ruthenium (No. 194), dilute C dopant by ML-DFT-r2SCAN => heat of solution ΔH_sol from the pure element 2.29 eV